Task: estimate the ML-r2SCAN with HSE06's shift result for Ga<sub>2</sub>O<sub>3</sub>-SnO<sub>2</sub>-WO<sub>3</sub>-HfO<sub>2</sub> glass (27.4 mol% Ga<sub>2</sub>O<sub>3</sub>, 26.8 mol% WO<sub>3</sub> and 7.6 mol% HfO<sub>2</sub>, balance SnO<sub>2</sub>) (remark: a learned potential made the glass; this method failed a lab check).
Answer: real part of the refractive index at 633 nm 1.966

Task: estimate the ML-r2SCAN with HSE06's shift result for C<sub>0.79</sub>H<sub>0.21</sub> glass (2.115 g/cm3) (remark: a learned potential made the glass; this method failed a lab check).
Answer: real part of the refractive index at 633 nm 2.555